Surrogate-model predictions

{"formula": "HfO2", "sg": "Pca2_1, #29", "case": "lithium at the hafnium position adjacent to scandium at the hafnium position", "xc": "surrogate hybrid DFT (HSE06)", "binding energy of the complex for n-type limit, EF = Ec (positive means attraction) [eV]": -0.39}
{"formula": "sapphire (Al2O3)", "case": "manganese at the aluminum position adjacent to a vacant oxygen site", "xc": "ML-predicted hybrid DFT (HSE06)", "binding energy of the complex for Mn_Al^{0} + Va_O^{2+} → (Mn_Al–Va_O)^{2+} (positive means attraction) [eV]": 0.63}